* amorphous Se48Ta41Ga11: ML-DFT (r2SCAN) (remark: a learned potential made the glass) DC dielectric constant 18
* RbCaYCl6 in No. 149: ML-r2SCAN+rVV10 electron effective mass m* 5 m0
* Zr5Ga4 in No. 193, (10-12) surface: ML-RPBE DFT-RPBE CO adsorption energy -2.5 eV
* Ni3PdAu3 in No. 12: ML-DFT (r2SCAN) formation enthalpy 0.1 eV per atom
* Sr4Te2SeS in P2/m: ML-DFT (r2SCAN) clamped-ion dielectric permittivity ε(∞) 5.0
* KO (010) on an YOF (0001) substrate: ML-r2SCAN+rVV10 with HSE06 band edges VBM of KO relative to YOF 3.0 eV
* lanthanum disilicate (La2Si2O7) in No. 12, aluminum incorporated on the silicon sublattice (AlSi), in the growth that favours it most: ML-r2SCAN with HSE06 band edges (remark: further charges may be stable) midgap formation energy 0.3 eV
* Sr5Si8O21 in No. 15: ML-PBE0 (remark: without LO-TO splitting) highest optical phonon frequency at Γ 1178 cm⁻¹
* YNi4Ga in P-6m2, (10-10) surface: ML-DFT (r2SCAN) E_surf 1.9 J/m2
* Ti2MoCo2 in No. 127, (111) surface: ML-DFT (r2SCAN) E_surf 2.5 J/m2
* amorphous SnO2-ZnO-GeO2 (16 mol% ZnO and 10 mol% GeO2, balance SnO2): ML-r2SCAN+rVV10 (remark: a learned potential made the glass) energy of formation from the elements -1.7 eV per atom
* SiO2/HfO2 (amorphous, oxide dipole layer with Al/Ta = 50/50): ML-DFT (r2SCAN) (remark: a learned potential made the glass; this method failed a lab check; the HfO2 is largely crystalline) ΔVt 0.06 V
* SiGe (110) with a VH2 overlayer: ML-r2SCAN with HSE06 band edges (remark: this method failed a lab check) n-type Schottky barrier 0.6 eV
* monolayer PdSe2 on graphite: ML-r2SCAN+rVV10 with HSE06 band edges (remark: this method failed a lab check) n-type Schottky barrier 1.0 eV
* Nb3Pt/a-Al2O3 gate stack: ML-DFT (r2SCAN) (remark: a learned potential made the glass) work per unit area to separate the interface without relaxation 2.6 J/m2
* Zn (0001) on top of MgCO3 (10−14) (calcite structure): ML-r2SCAN+rVV10 with HSE06 band edges n-type Schottky barrier 2.5 eV
* amorphous Si89Al7Sr4 oxynitride with 39% N: ML-hybrid DFT (HSE06) (remark: a learned potential made the glass) predicted bandgap energy with band tails included 4.5 eV
* RbAgGeF6 in No. 149: ML-r2SCAN+rVV10 predicted bandgap 3.3 eV
* Al(OH)2Br·2H2O in No. 15: ML-r2SCAN+rVV10 (remark: without LO-TO splitting) highest optical phonon frequency at Γ 3775 cm⁻¹
* TlFeO3 in No. 221: ML-DFT (r2SCAN) optical dielectric constant calculated with r2SCAN 8
* TmCo3P2 in No. 59: ML-DFT (r2SCAN) shear modulus 109 GPa
* MnPt (001)/Pd (100) stack, lattice match 3: ML-r2SCAN+rVV10 (remark: this method failed a lab check) interfacial work of separation 4.5 J/m2
* zinc orthotitanate (Zn2TiO4) in No. 91, (001) surface: ML-DFT (r2SCAN) IP 6.2 eV
* Rh3Te8 in No. 67: ML-DFT (r2SCAN) shear modulus 41 GPa
* ZrPt2Ni in P4/mmm: ML-DFT (r2SCAN) plasma frequency ωp 2.5 eV
* Te in Ni at 500 K: ML-DFT (r2SCAN) GB segregation free energy -0.9 eV
* amorphous Si39Hf34Y14Ta13 oxide: ML-r2SCAN+rVV10 (remark: a learned potential made the glass) Young modulus 94 GPa
* calcium arsenide (Ca3As2) in No. 164, (10-11) surface: ML-DFT (r2SCAN) IP 3.4 eV
* In0.625Al0.375As0.875P0.125/Al0.6875Ga0.3125Sb heterojunction, strained to InP (001): ML-HSE06 + SOC (remark: this method failed a lab check) CBM of Al0.6875Ga0.3125Sb relative to In0.625Al0.375As0.875P0.125 0.5 eV
* MgInSiN3 in No. 20: ML-r2SCAN+rVV10 compression modulus 171 GPa
* monolayer WSSe (Se side down)/Sb (0001): ML-r2SCAN+rVV10 with HSE06 band edges (remark: this method failed a lab check) n-type Schottky barrier 0.8 eV
* MgCu5Ga in No. 123: ML-DFT (r2SCAN) formation enthalpy 0.0 eV per atom